These calculated values have been blurred a little, so none is exact.

Density functional theory with approximate HSE06 puts the charge-state transition level (3+/+) under the CBM for P on Ge's site next to a vacancy of O in alpha-quartz GeO2 (P3121) (remark: P_Ge–v_O(+3) has rearranged away from the named sites; P_Ge–v_O(+3) may not be converged) at about 2.84 eV.
With exchange and correlation described by approximate HSE06 + SOC, the hole barrier from In0.875Al0.125P into In0.625Al0.375As0.9375P0.0625 for the interface of InxAl1−xP (x = 0.875) with In0.625Al0.375As0.9375P0.0625 on a (110) InP substrate is about -0.26 eV.
For the La_Zr–Ta_Hf center in ordered Hf0.5Zr0.5O2 (Pc, an ordered alloy), approximate HSE06 gives the E_b (neutral pair from neutral constituents, positive = bound) as about 3.89 eV.
Turning to the V_Si–O_i center in β-trisilicon tetranitride (remark: v_Si–O_i(+2) can rearrange into a lower defect; v_Si–O_i can rearrange into a lower defect), the approximate HSE06 metastable charge-state transition level (2+/+) under the CBM amounts to about 3.90 eV.
Checked the approximate HSE06 E_b (n-type limit, E_F = E_c, positive = bound) for P on Te's site next to a vacancy of Zn in ZnTe (F-43m) (remark: P_Te–v_Zn can rearrange into a lower defect) and got about -1.2 eV.
Question: For Ag solute in Co at 900 K, what is the Gibbs free energy of grain boundary segregation in approximate r²SCAN? Answer: about -0.7 eV.
